| Formula | Symmetry | Case | Functional | Remark | Transition level above valence band (+1/0) [eV] |
|---|---|---|---|---|---|
| Ba2SiO4 | P2_1/c | O_{i} | ML-r2SCAN with HSE06 band edges | further charges may be stable | 0.95 |
| AgCdInSe3 | Cm | H_{i} | ML-r2SCAN+rVV10 with HSE06 band edges | further charges may be stable | 0.72 |
| Sr4V2O9 | P21/c | Cl on O's site | ML-HSE | further charges may be stable | 2.96 |
| MgO | Fm-3m | vanadium replacing Mg | ML-HSE | further charges may be stable | 4.09 |
| MgSnAs2 | I-42d | Si_{Mg} | ML-r2SCAN+rVV10 with HSE06 band edges | further charges may be stable | 1.18 |
| InPO4 | I-4 | vanadium replacing In | ML-HSE | further charges may be stable | 2.45 |
| KDySe2 | R-3m | interstitial K | ML-HSE | further charges may be stable; 4f levels left out | 2.71 |
| Ca7Zr(BO3)6 | R-3 | La on Ca's site | ML-HSE | further charges may be stable | 4.90 |
| ErPO4 | I41/amd | Zr on Er's site | ML-r2SCAN with HSE06 band edges | further charges may be stable; 4f levels left out | 5.18 |
| ZnMoTeO6 | P2_12_12 | Br_{Te} | ML-r2SCAN+rVV10 with HSE06 band edges | further charges may be stable | 2.05 |
| MgCdSn2P4 | I-4 | interstitial H | ML-HSE | further charges may be stable | 1.50 |
| ZnBeGe2N4 | I-4 | vanadium replacing Zn | ML-HSE | further charges may be stable | 2.95 |
| CaErBi3BrO8F | P-1 | Ca_{Er} | ML-r2SCAN with HSE06 band edges | further charges may be stable; 4f levels left out | 0.35 |
| SrWON2 | P1 | C_{N} | ML-r2SCAN with HSE06 band edges | further charges may be stable | 0.07 |
| Bi2O3 | Pccn | S on Bi's site | ML-r2SCAN with HSE06 band edges | further charges may be stable | 2.27 |